Estimated by a model fitted to DFT

Fm-3m Pd(110) on Fddd InOF(011) by ML-r2SCAN+rVV10 (remark: this method failed a lab check: work of separation) → work of separation 1.26 J/m²
Nb (110) [Im-3m]/Sn (100) [I41/amd] by ML-r2SCAN+rVV10 → work of separation 2.84 J/m²